Values estimated by a neural network for possibly hypothetical materials.

When Rh6Ga19 (space group C2/m) is calculated with ML-DFT-r2SCAN, the rigidity modulus is 48.7 GPa.
We ran ML-r²SCAN with HSE06's shift on amorphous In0.48Ge0.52 (remark: a learned potential made the glass; this method failed a lab check) and found that its estimated Tauc-plot optical bandgap is 0.32 eV.
We ran ML-HSE06 + SOC on the MgxZn1−xO (x = 0.25)–GaN heterointerface grown on GaN(0001) (remark: this method failed a lab check) and found that its conduction band offset Ec(GaN) − Ec(Mg0.25Zn0.75O) is 0.01 eV.
When the monolayer Bi2Se3/NbS2 interface is calculated with ML-r²SCAN+rVV10 with HSE06 band edges (remark: this method failed a lab check), the electron Schottky barrier is 0.52 eV.
We ran ML-r²SCAN, with HSE06's ε∞ on BiNbMo4O16 (space group Pma2) and found that its static dielectric constant ε0 is 33.4.
We ran ML-DFT-r2SCAN on a ZrNH(110) slab (space group F-43m) and found that its CO adsorption energy (r2SCAN) is -1.31 eV.
When NbB (010) with a Be (0001) overlayer is calculated with ML-r²SCAN+rVV10 (remark: this method failed a lab check), the interfacial work of separation is 4.04 J/m².
We ran ML-r²SCAN+rVV10 on HfNTe (space group Pmmn) and found that its rigidity modulus is 29.1 GPa.
When In2Co3NiAlSi (space group I4/mmm) is calculated with ML-DFT-r2SCAN, the rigidity modulus is 72 GPa.
When the (010) face of barium metaniobate (BaNb2O6) (space group Pbam) (from the bulk band edges) is calculated with ML-DFT-HSE06, the ionisation energy is 6.49 eV.
When amorphous Zr0.56Al0.21Si0.16Nb0.07O1.93 is calculated with ML-DFT-r2SCAN (remark: a learned potential made the glass), the total dielectric constant (electronic + ionic) is 16.2.
We ran ML-r²SCAN+rVV10 on 4H SiC (10-10) with a trigonal HfS2 (0001) overlayer (remark: this method failed a lab check) and found that its interfacial work of separation is 0.70 J/m².
We ran ML-HSE06 + SOC on Hg0.25Zn0.75S0.5625Se0.4375/Zn0.5625Cd0.4375S on In0.25Al0.75As(001) (remark: this method failed a lab check) and found that its valence band offset Ev(Hg0.25Zn0.75S0.5625Se0.4375) − Ev(Zn0.5625Cd0.4375S) is 0.44 eV.
When AlNbIr (space group I4/mmm) is calculated with ML-DFT-r2SCAN, the enthalpy of formation is -0.71 eV/atom.
When the (11-1) face of zinc molybdate (ZnMoO4) (space group P21/c) (from the bulk band edges) is calculated with ML-DFT-r2SCAN, the ionisation energy is 8.00 eV.
When Be/Sn site exchange in LaBeSn (space group I41md) (charge: 0) is calculated with ML-DFT-r2SCAN, the formation energy of a pair of neighbouring anti-site defects is 0.91 eV.
We ran ML-DFT-r2SCAN on a dilute Ni dopant in platinum (Pt) and found that its solution energy referenced to the solute's elemental chemical potential is -0.39 eV.
When the neutral v_C defect in Hf2V2C3 (space group R-3m) (carbon-rich environment) is calculated with ML-DFT-r2SCAN, the ΔEf is 1.92 eV.
When Pd2AsS2 (space group C2/m) is calculated with ML-DFT-HSE06, the estimated bandgap is 0.00 eV.
We ran ML-r²SCAN+rVV10 on an Y2Rh3Hf(11-23) slab (space group R-3m) and found that its surface energy per unit area is 1.92 J/m².
We ran ML-r²SCAN+rVV10 on ordered Cs2Rb0.5K0.5As (space group P-6m2) and found that its K0 is 11.8 GPa.
When a GdNpTe4(101) slab (space group P4mm) is calculated with ML-r²SCAN+rVV10, the surface energy per unit area is 0.63 J/m².
We ran ML-DD-r²SCANH with spin-orbit coupling on MgSnAs2 (space group Pbam) and found that its estimated bandgap is 1.20 eV.
When Ba(110) on KBr(110) (rock salt structure) is calculated with ML-r²SCAN+rVV10 (remark: this method failed a lab check), the interfacial work of separation is 0.33 J/m².